Neural-network predictions for known or invented materials (not first-principles results)

With ML-r2SCAN+rVV10, we obtain for PbPtS3 (Pnma) (temperature: 300) an isotropic average of the lattice thermal conductivity tensor at 300 K without isotopic disorder (phonon Boltzmann equation, r2SCAN meta-GGA) of 3.8 W m⁻¹ K⁻¹.

Calculations on LaNb3O9 (Pnma) with ML-DFT (r2SCAN) yield a hole effective mass m_p* of 2.93 m0.

With ML-r2SCAN+U, we obtain for Ag₃AlCl₂F₆ (Pmn2₁) an estimated E_g of 0.00 eV.

Calculations on Rb3Ba8NaAm4O24 (Cmcm) with ML-r2SCAN+rVV10 yield a B_0 of 70 GPa.

With ML-r2SCAN+rVV10 with HSE06 band edges, we obtain for Pb (111)/matlockite-structured LaOCl (001) a barrier height Φ_Bn of 1.47 eV.

Calculations on Os (0001)/scheelite-structured LiYF₄ (112) with ML-r2SCAN+rVV10 with HSE06 band edges yield a barrier height Φ_Bn of 4.47 eV.

With ML-r2SCAN+rVV10, we obtain for amorphous Sb19Ge8Se50Te23 (remark: a learned potential made the glass) a volumetric mass density of 5.08 g/cm^3.

With ML-r2SCAN on a learned potential's paths, we obtain for Te migration by the interstitial mechanism in Mg23Zn8WTe32 (P-42m) (path: the easiest) a migration energy of 0.43 eV.

Calculations on the ScAs/AlSb (110) contact with ML-DFT (r2SCAN) yield an interfacial energy σ of 0.87 J m⁻².

With ML-r2SCAN+rVV10, we obtain for non-crystalline AlSiNaKOx (Al:Si:Na:K = 41:24:21:14) (remark: a learned potential made the glass) an energy of formation ΔE_f of -2.91 eV atom⁻¹.

Calculations on non-crystalline Hf-Sc-O-N (cation ratio Hf:Sc = 67:33, N/(N+O) = 0.31) with ML-r2SCAN+rVV10 (remark: a learned potential made the glass) yield a volumetric mass density of 8.10 g/cm^3.

With ML-r2SCAN+rVV10, we obtain for non-crystalline P–Te–Se (13 at.% P, 12 at.% Te and 75 at.% Se) (remark: a learned potential made the glass) a Young's modulus of 14.0 GPa.

Calculations on Y₃Ga₆Ni₈B₂ (P4/mmm) with ML-DFT-PBEsol yield an estimated E_g of 0.00 eV.

Calculations on Li₂BaMg(PO₄)₂ (P3̄) (at 300 K) with ML-DFT (r2SCAN) yield an isotopically pure lattice thermal conductivity of 3.2 W m⁻¹ K⁻¹.

With ML-r2SCAN+rVV10, we obtain for Ga₂Te₂Se₅ (P3̄m1) (at 300 K) an isotopically pure lattice thermal conductivity of 1.41 W m⁻¹ K⁻¹.

With ML-DFT (r2SCAN), we obtain for amorphous HfO₂ with a largely disordered La₃Ir metal gate (remark: a learned potential made the glass; this method failed a lab check) an effective work function of 3.31 eV.

With ML-r2SCAN+rVV10, we obtain for Sb₂AuSe (P4/mmm) an estimated E_g of 0.00 eV.

With ML-DFT (r2SCAN), we obtain for HfSn₂O₆ (P3̄1m) a G of 105 GPa.

Calculations on LiAsP2O8 (P-3) with ML-hybrid DFT (HSE06) yield an estimated E_g of 5.21 eV.

With ML-DFT (r2SCAN), we obtain for neutral V(N) in CsB₄CN₃ (C2/c) (N-rich) an E_f of 7.13 eV.

Calculations on the ScCu₂Ga/SiGe (110) contact with ML-r2SCAN with HSE06 band edges (remark: this method failed a lab check) yield a barrier height Φ_Bn of 0.50 eV.

Calculations on InSe₂ (C2/m) with ML-r2SCAN+rVV10 yield a G of 15.5 GPa.

With ML-r2SCAN+rVV10 with HSE06 band edges, we obtain for monolayer ZrS3 on Mo(110) (remark: this method failed a lab check) a barrier height Φ_Bn of -0.04 eV.

Calculations on Mg₄Ga₄ReNi₅ (P3̄m1) with ML-DFT (r2SCAN) yield an estimated E_g of 0.00 eV.